GaPtPaO6 (space group P-31c) by ML-r2SCAN+U -> in-plane electron effective mass m*ab 4.5 mₑ
tetragonal TlRbI2 (space group P4/mmm, tetragonal) by ML-r2SCAN+rVV10 -> in-plane electron effective mass m*ab 0.32 mₑ
trigonal AcHPo (space group P31m, trigonal) by ML-r2SCAN+rVV10 -> in-plane electron effective mass m*ab 0.36 mₑ
TlInAl2Br8 (space group R-3) by ML-r2SCAN+rVV10 -> in-plane electron effective mass m*ab 0.93 mₑ
tetragonal Sr2Li2AsI3 (space group P-4m2, tetragonal) by ML-r2SCAN+rVV10 -> in-plane electron effective mass m*ab 0.43 mₑ
trigonal LiBiW2O8 (space group P-3m1, trigonal) by ML-r²SCAN -> in-plane electron effective mass m*ab 1.18 mₑ
Mg3Zn2In5As5O20 (space group I-4) by ML-r2SCAN+rVV10 -> in-plane electron effective mass m*ab 0.87 mₑ
tetragonal ZnTe2O6 (space group P4_2/mnm, tetragonal) by ML-r²SCAN -> in-plane electron effective mass m*ab 0.75 mₑ
tetragonal CsBaU2O7 (space group P4/mmm, tetragonal) by ML-r²SCAN -> in-plane electron effective mass m*ab 9.6 mₑ
tetragonal caesium uranate (space group I4/mmm, tetragonal) by ML-r²SCAN -> in-plane electron effective mass m*ab 16.0 mₑ
rhombohedral BiGeTeSeI (space group R3m, rhombohedral) by ML-r²SCAN -> in-plane electron effective mass m*ab 0.202 mₑ
tetragonal Li4Si2IrPtO10 (space group P4/nmm, tetragonal) by ML-r²SCAN -> in-plane electron effective mass m*ab 10.9 mₑ
trigonal CaInClO6 (space group P-31c, trigonal) by ML-r²SCAN -> in-plane electron effective mass m*ab 0.61 mₑ
Sr3Pu2Al4H3Cl19 (space group P4/nmm) by ML-r²SCAN -> in-plane electron effective mass m*ab 27.9 mₑ
tetragonal potassium tetraperoxotantalate(V) (space group I-42m, tetragonal) by ML-r²SCAN -> in-plane electron effective mass m*ab 2.11 mₑ
rhombohedral Rb3La3ZrSe8 (space group R-3m, rhombohedral) by ML-r2SCAN+rVV10 -> in-plane electron effective mass m*ab 0.65 mₑ
tetragonal Li2Cu2TiS4 (space group I-42m, tetragonal) by ML-r²SCAN -> in-plane electron effective mass m*ab 1.63 mₑ
rhombohedral dicesium oxide (space group R-3m, rhombohedral) by ML-r2SCAN+rVV10 -> in-plane electron effective mass m*ab 0.36 mₑ
NaInF4 (space group I4/mcm) by ML-r²SCAN -> in-plane electron effective mass m*ab 0.54 mₑ
rhombohedral Mn2Cr2Fe2CoO8 (space group R-3, rhombohedral) by ML-r2SCAN+U -> in-plane electron effective mass m*ab 3.6 mₑ
trigonal Rb3NiCd2F9 (space group P-3m1, trigonal) by ML-r²SCAN -> in-plane electron effective mass m*ab 0.48 mₑ
rhombohedral Li4Zr7S16 (space group R3m, rhombohedral) by ML-r²SCAN -> in-plane electron effective mass m*ab 0.64 mₑ
trigonal Ag2CoFeO4 (space group P-3m1, trigonal) by ML-r2SCAN+U -> in-plane electron effective mass m*ab 1.60 mₑ
rhombohedral SrCa8Sb6 (space group R-3, rhombohedral) by ML-r2SCAN+rVV10 -> in-plane electron effective mass m*ab 0.99 mₑ
Na2RuCl6 (space group I4/mmm) by ML-r2SCAN+rVV10 -> in-plane electron effective mass m*ab 8.3 mₑ
rhombohedral K2Ti(FeO3)2 (space group R-3m, rhombohedral) by ML-r²SCAN -> in-plane electron effective mass m*ab 2.61 mₑ
rhombohedral Rb2SrCr2O8 (space group R-3m, rhombohedral) by ML-r²SCAN -> in-plane electron effective mass m*ab 4.0 mₑ
rhombohedral Lu6MoO12 (space group R-3, rhombohedral) by ML-r²SCAN -> in-plane electron effective mass m*ab 7.9 mₑ
trigonal Cs3K6Mn4BeO14 (space group P-3m1, trigonal) by ML-r2SCAN+U -> in-plane electron effective mass m*ab 16.6 mₑ
BaMoO4 (space group I41/a) by ML-r²SCAN -> in-plane electron effective mass m*ab 2.33 mₑ
rhombohedral CuHfO3 (space group R-3c, rhombohedral) by ML-r²SCAN -> in-plane electron effective mass m*ab 3.5 mₑ
trigonal Sc18WMo2O36 (space group P-3, trigonal) by ML-r²SCAN -> in-plane electron effective mass m*ab 13.6 mₑ